# A fitted model's guesses

crystal, functional, remark, work of separation W_sep [J/m2]
bilayer Y2Te3, ML-r²SCAN+rVV10, this method failed a lab check, 0.26
bilayer NiI2, ML-r²SCAN+rVV10, this method failed a lab check, 0.23
bilayer VTe3, ML-r²SCAN+rVV10, this method failed a lab check, 0.38
bilayer Mg3AsSe4Br, ML-r²SCAN+rVV10, this method failed a lab check, 0.26
bilayer TaTe2, ML-r²SCAN+rVV10, this method failed a lab check, 0.41
bilayer NaHf2O4(OH), ML-r²SCAN+rVV10, this method failed a lab check, 0.58
bilayer MnPS4, ML-r²SCAN+rVV10, this method failed a lab check, 0.26
bilayer Ca3Zn2O4Br2, ML-r²SCAN+rVV10, this method failed a lab check, 0.31
bilayer Mg3Si4O10(OH)2, ML-r²SCAN+rVV10, this method failed a lab check, 0.25
bilayer HfZrS6, ML-r²SCAN+rVV10, this method failed a lab check, 0.32
bilayer NbOTe2, ML-r²SCAN+rVV10, this method failed a lab check, 0.35
bilayer MgBr2, ML-r²SCAN+rVV10, this method failed a lab check, 0.17
bilayer YBr3, ML-r²SCAN+rVV10, this method failed a lab check, 0.16
bilayer AuBr3, ML-r²SCAN+rVV10, this method failed a lab check, 0.23
bilayer CuTe2Br, ML-r²SCAN+rVV10, this method failed a lab check, 0.31
bilayer TaCoSe2, ML-r²SCAN+rVV10, this method failed a lab check, 0.36
bilayer HfNBr, ML-r²SCAN+rVV10, this method failed a lab check, 0.25
bilayer NaOH, ML-r²SCAN+rVV10, this method failed a lab check, 0.38
bilayer HfTe3, ML-r²SCAN+rVV10, this method failed a lab check, 0.38
bilayer AgNbP2S6, ML-r²SCAN+rVV10, this method failed a lab check, 0.26
bilayer DyOCl, ML-r²SCAN+rVV10, this method failed a lab check, 0.32
bilayer SiP, ML-r²SCAN+rVV10, this method failed a lab check, 0.25
bilayer TcAg2Cl6, ML-r²SCAN+rVV10, this method failed a lab check, 0.24
bilayer Sb4Te3Se3, ML-r²SCAN+rVV10, this method failed a lab check, 0.31